Rough figures, taken from calculations and perturbed at random.

According to approximate r2SCAN, the upper bound on the migration barrier (in all three dimensions) for Hf diffusing interstitially in silicon carbide (P6_3mc, 4H, 4+ charge state) equals about 3.47 eV.
The entry for Li diffusing interstitially in hafnium oxide (Pca2_1, polar orthorhombic, 1+ charge state) records the approximate r2SCAN upper bound on the migration barrier (within the (0 1 0) plane) as 2.1 eV.
In the case of Cl diffusing interstitially in alumina (C2/m, θ-phase, 1+ charge state), the upper bound on the migration barrier (within the (2 0 -1) plane) from approximate r2SCAN is about 2.76 eV.
For the upper bound on the migration barrier (in all three dimensions) for diffusion of O-site Cl via O vacancies in lanthanum oxide (P-3m1, hexagonal, 3+ charge state) (remark: The guest and the vacancy have formal charges of one sign, so they may repel, and be kept together only by the definition; In r2SCAN a form with the empty site further from the guest, or the host further rearranged, lies up to 0.2 eV below the lowest compact form), the approximate r2SCAN value is 3.5 eV.
With the approximate r2SCAN functional, the upper bound on the migration barrier (in all three dimensions) for P migration by the interstitial mechanism in LiTaO3 (R3c, rhombohedral, charge +3) works out to 4.20 eV.
Evaluating the upper bound on the migration barrier (within the (1 0 0) plane) for Ge diffusing interstitially in gallium oxide (C2/m, β-phase, 2+ charge state) with approximate r2SCAN gives about 2.29 eV.
For Be diffusing interstitially in germanium dioxide (P4_2/mnm, rutile, 2+ charge state), the upper bound on the migration barrier (in all three dimensions) expected from approximate r2SCAN is about 2.27 eV.
According to approximate r2SCAN, the upper bound on the migration barrier (in all three dimensions) for diffusion of O-site F via O vacancies in zirconia (P4_2/nmc, tetragonal, 3+ charge state) (remark: The guest and the vacancy have formal charges of one sign, so they may repel, and be kept together only by the definition) equals about 0.82 eV.
Checked the approximate r2SCAN upper bound on the migration barrier (in all three dimensions) for La migration by the interstitial mechanism in SiC (P63mc, 4H, charge +3) and got 3.57 eV.
Our approximate r2SCAN estimate of the upper bound on the migration barrier (in all three dimensions) for diffusion of O-site Cl via O vacancies in tin dioxide (P4_2/mnm, rutile, 1+ charge state) (remark: The lowest form has the vacancy as far from the guest as the definition allows, so they may repel, and be kept together only by the definition) is about 3.97 eV.
We report the approximate r2SCAN upper bound on the migration barrier (within the (2 0 -1) plane) for He diffusing interstitially in alumina (C2/m, θ-phase, neutral charge state) as about 2.39 eV.
At the approximate r2SCAN level, the upper bound on the migration barrier (in all three dimensions) for S diffusing interstitially in silica (P3_221, α-quartz, 2- charge state) is about 0.57 eV.
For As diffusing interstitially in ordered Hf0.5Zr0.5O2 (Pc, ordered ferroelectric, 5+ charge state), we find the approximate r2SCAN upper bound on the migration barrier (in all three dimensions) to be about 3.8 eV.
The approximate r2SCAN upper bound on the migration barrier (in all three dimensions) for Pt diffusing interstitially in gallium oxide (C2/m, β-phase, neutral charge state) is about 2.5 eV.
For Ti diffusing interstitially in hafnium oxide (Pca2_1, polar orthorhombic, 2+ charge state, unpaired electrons: 2) (remark: r2SCAN's barrier changed by +0.40 eV from the smaller supercell to the larger, so it may not be converged in the cell's size; If the spin changes on the way, to 0 unpaired electrons, the barrier in r2SCAN could be as low as 2.57 eV), the upper bound on the migration barrier (in all three dimensions) expected from approximate r2SCAN is about 2.83 eV.
The upper bound on the migration barrier (in all three dimensions) for vanadium diffusing interstitially in germanium dioxide (P3_121, α-quartz, 2+ charge state, unpaired electrons: 3), according to approximate r2SCAN, is about 1.7 eV.
[approximate r2SCAN] The upper bound on the migration barrier (in all three dimensions) for As diffusing interstitially in tungsten diselenide (P6_3/mmc, bulk 2H, neutral charge state, unpaired electrons: 1) is 2.42 eV.
In approximate r2SCAN, the upper bound on the migration barrier (within the (1 0 0) plane) associated with He diffusing interstitially in disilicon dinitride oxide (Cmc2_1, orthorhombic, neutral charge state) is 2.01 eV.
